compound; method; remark; result
I41/amd ThCl4(101) on Fd-3m Si(110), fit 4; ML-r2SCAN+rVV10 with HSE06 band edges; -; valence-band offset (ThCl4 minus Si) -3.15 eV
P-3m1 Cs2PtC2(10-10) on P63/mmc WSe2(0001); ML-r2SCAN+rVV10 with HSE06 band edges; -; valence-band offset (Cs2PtC2 minus WSe2) 1.26 eV
rock-salt MgO(100) deposited on rhombohedral MgCN2(01-12); ML-r2SCAN+rVV10 with HSE06 band edges; -; valence-band offset (MgO minus MgCN2) -0.58 eV
rhombohedral B(10-11) deposited on monoclinic La2Si2O7(011); ML-r2SCAN+rVV10 with HSE06 band edges; -; valence-band offset (B minus La2Si2O7) 3.49 eV
cubic PbS(110) deposited on tetragonal AlGaAs2(112) [zincblende (110)]; ML-r2SCAN+rVV10 with HSE06 band edges; -; valence-band offset (PbS minus AlGaAs2) -0.18 eV
hexagonal Nd2O3(0001) deposited on orthorhombic ZrGeTe4(010); ML-r2SCAN+rVV10 with HSE06 band edges; 4f levels left out; valence-band offset (Nd2O3 minus ZrGeTe4) -2.05 eV
Pnma SnS(100) on Fm-3m CaSe(100); ML-r2SCAN+rVV10 with HSE06 band edges; -; valence-band offset (SnS minus CaSe) 0.59 eV
monoclinic BiScO3(010) deposited on tetragonal Cu2ZnGeS4(110), lattice match 2; ML-r2SCAN+rVV10 with HSE06 band edges; -; valence-band offset (BiScO3 minus Cu2ZnGeS4) -1.71 eV
trigonal MgI2(0001) deposited on rhombohedral GeTe(11-20); ML-r2SCAN+rVV10 with HSE06 band edges; -; valence-band offset (MgI2 minus GeTe) -2.11 eV
trigonal HfS2(0001) deposited on rhombohedral CuInO2(01-12); ML-r2SCAN+rVV10 with HSE06 band edges; -; valence-band offset (HfS2 minus CuInO2) -0.80 eV
rhombohedral Al2O3(01-12) deposited on monoclinic TaON(100); ML-r2SCAN+rVV10 with HSE06 band edges; -; valence-band offset (Al2O3 minus TaON) -1.61 eV
monoclinic InNbO4(010) deposited on monoclinic As2Te3(001), lattice match 2; ML-r2SCAN+rVV10 with HSE06 band edges; -; valence-band offset (InNbO4 minus As2Te3) -2.65 eV
R-3m Sb2Te3(0001) on R-3c LaAlO3(01-12); ML-r2SCAN+rVV10 with HSE06 band edges; -; valence-band offset (Sb2Te3 minus LaAlO3) 1.86 eV
tetragonal Pb2ZrTiO6(110) [perovskite (100)] deposited on cubic CdTe(110); ML-r2SCAN+rVV10 with HSE06 band edges; -; valence-band offset (Pb2ZrTiO6 minus CdTe) -1.45 eV
cubic TiNiSn(100) deposited on tetragonal Cu2CdSiTe4(110); ML-r2SCAN+rVV10 with HSE06 band edges; -; valence-band offset (TiNiSn minus Cu2CdSiTe4) 0.10 eV
cubic SrO(100) deposited on zircon-type HfSiO4(100); ML-r2SCAN+rVV10 with HSE06 band edges; -; valence-band offset (SrO minus HfSiO4) 1.79 eV
hexagonal CdS(10-10) deposited on tetragonal ZrO2(101); ML-r2SCAN+rVV10 with HSE06 band edges; -; valence-band offset (CdS minus ZrO2) 1.93 eV
F-43m SiGe(110) on Fm-3m PbSe(111); ML-r2SCAN+rVV10 with HSE06 band edges; -; valence-band offset (SiGe minus PbSe) 0.08 eV
I41/amd HfSiO4(100) on Fd-3m Si(111), fit 2; ML-r2SCAN+rVV10 with HSE06 band edges; -; valence-band offset (HfSiO4 minus Si) -4.84 eV
tetragonal SnF4(001) deposited on cubic Y2O3(110); ML-r2SCAN+rVV10 with HSE06 band edges; -; valence-band offset (SnF4 minus Y2O3) -4.25 eV
orthorhombic Bi2TeO6(010) deposited on orthorhombic BaAu2P4(001); ML-r2SCAN+rVV10 with HSE06 band edges; -; valence-band offset (Bi2TeO6 minus BaAu2P4) -2.31 eV
tetragonal BAsO4(100) deposited on monoclinic BiVO4(010); ML-r2SCAN+rVV10 with HSE06 band edges; -; valence-band offset (BAsO4 minus BiVO4) -1.93 eV
cubic Li2S(110) deposited on rhombohedral LaAlO3(0001); ML-r2SCAN+rVV10 with HSE06 band edges; -; valence-band offset (Li2S minus LaAlO3) 2.11 eV
orthorhombic SrHfO3(101) deposited on anti-Ruddlesden-Popper Ca4P2O(001); ML-r2SCAN+rVV10 with HSE06 band edges; -; valence-band offset (SrHfO3 minus Ca4P2O) -3.54 eV
cubic PbS(100) deposited on tetragonal CdSnAs2(100); ML-r2SCAN+rVV10 with HSE06 band edges; -; valence-band offset (PbS minus CdSnAs2) -0.02 eV
cubic RbCaF3(110) deposited on monoclinic TaON(100), lattice match 2; ML-r2SCAN+rVV10 with HSE06 band edges; -; valence-band offset (RbCaF3 minus TaON) -3.38 eV
P4/nmm BaHfN2(001) on Pm-3m RbMnF3(100); ML-r2SCAN+rVV10 with HSE06 band edges; -; valence-band offset (BaHfN2 minus RbMnF3) 1.88 eV
P21/c SrBiO3(10-1) on I-4 Cu2ZnSnSe4(001), fit 2; ML-r2SCAN+rVV10 with HSE06 band edges; -; valence-band offset (SrBiO3 minus Cu2ZnSnSe4) -0.38 eV
trigonal SrZn2P2(0001) deposited on orthorhombic CaSO4(100); ML-r2SCAN+rVV10 with HSE06 band edges; -; valence-band offset (SrZn2P2 minus CaSO4) 4.42 eV
fluorite-type HgF2(110) deposited on trigonal La2O3(0001); ML-r2SCAN+rVV10 with HSE06 band edges; -; valence-band offset (HgF2 minus La2O3) -1.58 eV
tetragonal Cu2ZnGeS4(001) deposited on rhombohedral Ca2AsI(0001); ML-r2SCAN+rVV10 with HSE06 band edges; -; valence-band offset (Cu2ZnGeS4 minus Ca2AsI) 0.04 eV
orthorhombic BaZnF4(010) deposited on tetragonal CuGaS2(101), lattice match 2; ML-r2SCAN+rVV10 with HSE06 band edges; -; valence-band offset (BaZnF4 minus CuGaS2) -3.85 eV